Properties predicted by machine learning

compound; space group; system; method; remark; result
Cu2GaTi2; C2/c; -; ML-r²SCAN; -; electronic density of states at the Fermi level N(E_F) 0.556 per eV per atom
Er7BI12; R-3; -; ML-r2SCAN+rVV10; 4f levels left out; predicted dE_g/d ln V 1.74 eV
Mg8ZnGe7As11N7; P-1; at 300 K; ML-r²SCAN; -; percentage of κ_lat carried by phonon coherences 4.1
HgAl14Si; Amm2; -; ML-r²SCAN; -; elastic stiffness C66 30.8 GPa
melt-quenched amorphous Sn18.4P12.8O68.8; -; -; ML-r2SCAN+rVV10; a learned potential made the glass; mean nearest-neighbour bond distance 1.896 angstrom
Pd2Ba4GeO10; P21/c; -; ML-r2SCAN with spin–orbit coupling; -; valence-band spin-splitting strength α_v 0.0000 eV Å
AsTe4; P4/mcc; -; ML-r2SCAN+rVV10; -; spectral width of the indefinite-permittivity range 0.009 eV
ScZrB3SeS7; P-1; -; ML-r2SCAN+rVV10 shifted to the HSE06 gap; -; predicted absorption onset relative to the band gap 0.239 eV